| formula | symmetry | case | theory | remark | result |
|---|---|---|---|---|---|
| Se4NbW2O14 | No. 102 | - | ML-r2SCAN+U | - | formation energy per atom -1.6 eV per atom |
| Co-Zr-B-Fe glass (5 at.% Zr, 4 at.% B and 3 at.% Fe, balance Co) | - | - | ML-r2SCAN | a learned potential made the glass | mass density 8.6 g cm⁻³ |
| Ca4Y6BiSe8 | No. 166 | - | ML-r2SCAN+rVV10 | - | formation energy per atom -2.0 eV per atom |
| Al24Ge5TcTe48 | No. 10 | - | ML-r2SCAN | - | estimated bandgap 0.4 eV |
| La8Ga2CuP4Pt4 | No. 164 | - | ML-r2SCAN | - | Drude plasma energy ħΩ_p 2.3 eV |
| interface between Ru3Si and amorphous Al2O3 | - | - | ML-r2SCAN | a learned potential made the glass | unrelaxed W_sep 1.4 J/m^2 |
| amorphous silicon germanium aluminum oxide (Si0.4Ge0.35Al0.25O1.875) | - | - | ML-r2SCAN | a learned potential made the glass | static relative permittivity ε_r 5.3 |
| Sr3Ga3P4Se4S9 | No. 15 | - | ML-r2SCAN | - | incompressibility 28 GPa |
| Sb2Se3 | No. 62 | C(Sb), in the growth that favours it most | ML-r2SCAN+rVV10 with HSE06 band edges | further charges may be stable | midgap formation energy 2.5 eV |
| CaMg2HgO4 | No. 215 | (100)-oriented surface | an ML model of the study of adsorption in HSE06+D4 (starting from r2SCAN's structures) | - | energy of adsorption of oxygen from D4-corrected HSE06 3.2 eV |
| amorphous Zn53Si31Ni16 oxide | - | - | ML-r2SCAN | a learned potential made the glass | static relative permittivity ε_r 9 |
| Fr4CdSb2Br6Cl6 | No. 9 | - | ML-HSE06 | - | ion-clamped dielectric constant 3.5 |
| PdPt4 | No. 87 | - | ML-r2SCAN | - | G-modulus 58 GPa |
| Ni2CO4 | No. 227 | - | ML-r2SCAN+U, with HSE06's ε∞ | - | ε_s 8 |
| MnTiF6 | R-3 | - | ML-r2SCAN+U | - | electron effective mass 25 mₑ |
| amorphous Te-Ge-Se (30 at.% Ge and 13 at.% Se, balance Te) | - | - | ML-r2SCAN+D3 | a learned potential made the glass | energy of formation per atom 0.0 eV per atom |
| InAs0.9375Sb0.0625/Al0.25Ga0.75Sb on In0.1875Al0.8125Sb(001) | - | - | ML-HSE06 + SOC | this method failed a lab check | conduction-band offset (Al0.25Ga0.75Sb minus InAs0.9375Sb0.0625) 1.0 eV |
| Sr2Fe2OSe2F2 | No. 139 | at 300 K | ML-r2SCAN | - | lattice contribution to thermal conductivity in the isotopically pure limit 3.2 W/m-K |
| Sc3IrO6 | R-3 | interstitial F | an ML model of the study of a defect (r2SCAN, against HSE06's band edges, with one trapped carrier's self-interaction removed) | further charges may be stable | energy of formation of the defect with the Fermi energy at the gap centre, in the growth limit that favours it 0.2 eV |
| amorphous Ta-Nb-Bi-O (cation ratio Ta:Nb:Bi = 85:11:4) | - | - | ML-r2SCAN+rVV10 | a learned potential made the glass | ΔE_form -3.0 eV per atom |
| K3RbSr2Os4O14 | No. 139 | - | ML-HSE06 | - | estimated bandgap 1.4 eV |
| ScWO4Cl | No. 2 | - | ML-r2SCAN | - | ion-clamped dielectric constant 3.4 |
| NaInSi2O6 pyroxene | - | at 300 K | ML-r2SCAN | - | lattice contribution to thermal conductivity in the isotopically pure limit 5 W/m-K |
| SnSe(010) [Cmcm]/rhombohedral Ba3P2O8(0001) heterojunction | - | - | ML-r2SCAN+rVV10 with HSE06 band edges | - | valence-band offset (SnSe minus Ba3P2O8) 1.7 eV |
| Sr2Cu3O4F2 | C2/m | - | ML-PBEsol+U | - | ε_s 11 |
| TlMg2OsO6 | No. 9 | - | ML-r2SCAN+U | - | electron effective mass 1.2 mₑ |
| Mg2Ge3Sb2Te | No. 115 | - | ML-r2SCAN+rVV10 | - | estimated bandgap 0.3 eV |
| BaPt2B2 | I4/mmm | - | ML-HSE06 | - | estimated bandgap 0.0 eV |
| CsOsO3N | Pnma | - | ML-r2SCAN | - | estimated bandgap 3.6 eV |
| amorphous SiC0.471 (density 2.223 g/cm³) | - | - | ML-r2SCAN+rVV10 | a learned potential made the glass | ΔE_form 0.3 eV per atom |
| ZnIn2Se2S2 | P1 | Li on Zn's site | ML-DD-RSH-CAM | further charges may be stable | ε(+1/0) − E_v 0.3 eV |
| interface of K0.5Ag0.5NbO3 with KTaO3 on BiLuO3(001) | - | - | an ML model of a dielectric-dependent hybrid + SOC | this method failed a lab check | valence-band offset (K0.5Ag0.5NbO3 minus KTaO3) 0.4 eV |